Ti3TaFe (space group C2/m), (001) surface by ML-r2SCAN → work function 3.53 eV
MnSi2(110) (Cmce) covered by pyrite-type PtAs2(100) by ML-r²SCAN+rVV10 (remark: this method failed a lab check) → work of separation 2.39 J/m²
hexagonal BN(0001) covered by tetragonal RbAgO(110) by ML-r²SCAN+rVV10 (remark: this method failed a lab check) → work of separation 0.28 J/m²
rhombohedral Ca4Se2SnTe3 (space group R-3m), (11-26)-oriented surface by ML-r2SCAN → ionization potential 4.44 eV